Properties predicted by machine learning (not simulated directly)

## InVO3 (space group Pnma)
ML-r2SCAN+U results
DOS-weighted average phonon frequency ω_av: 349 cm-1

## Pt3Pd2Sr10 (space group R-3m, rhombohedral)
ML-r2SCAN+rVV10 results
DOS-weighted average phonon frequency ω_av: 85 cm-1